Estimates, from a fitted model

Parameter used for the thallium silver selenide Tl3AgSe2 — ML-estimated coefficient of thermal conductivity: 0.34 W/(m K)
Parameter used for the cerium samarium oxide Ce0.83Sm0.17O1.9 — ML-estimated coefficient of thermal conductivity: 6.0 W/(m K)
Parameter used for SrBeAuO3Cl — ML-estimated coefficient of thermal conductivity: 0.9 W/(m K)
Parameter used for GeHfSe3 (space group Pnma, #62) — ML-estimated coefficient of thermal conductivity: 0.9 W/(m K)
Parameter used for HY(WO4)2 — ML-estimated coefficient of thermal conductivity: 6.2 W/(m K)